Approximate values from a learned model for materials that may not exist (not simulated directly)

Task: estimate the ML-DFT (r2SCAN) result for RuLaB<sub>4</sub> [Pbam].
Answer: maximum Drude plasma frequency 3.00 eV

Task: estimate the ML-r²SCAN+rVV10 result for Ti<sub>4</sub>Nb<sub>4</sub>NiP<sub>2</sub>Pt [C2/m].
Answer: maximum Drude plasma frequency 3.31 eV

Task: estimate the ML-DFT (r2SCAN) result for Sn<sub>2</sub>Ir<sub>2</sub>Ce [P4/nmm].
Answer: maximum Drude plasma frequency 3.61 eV

Q: What does ML-DFT (r2SCAN) give for CuY<sub>4</sub>N<sub>3</sub> [P6<sub>3</sub>/mmc]?
A: The maximum Drude plasma frequency is 3.01 eV.